Estimates, from a fitted model

Each compound, then its ML-estimated Debye characteristic temperature [K]
OsSb₃: 268
I₂O₇: 275
Bi₁₂Sn₀.₈Ti₀.₂O₂₀: 242
NaMgP: 432
Al₂₁Mn₂₅Sr₈: 369
CeSbRu: 237
CaRu₄Ta₁₂: 291
TaGaP₂: 351